Crystal, Space group, Theory, Result
Tb4ZnFeCo3Se7, P4mm, ML-DFT (r2SCAN), solar absorptivity of the opaque material 63.4 %
Y3Hf6Zr3Cr2N13, Imm2, ML-DFT (r2SCAN), binding energy per atom relative to free atoms (SOC included) 6.72 eV/atom
Cr2Si, P31m, ML-DFT (r2SCAN), C44 102.5 GPa
CdGa2SnAs4, I-42m, ML-r2SCAN+rVV10, phonon free energy Fph(200 K) 2.9 meV/atom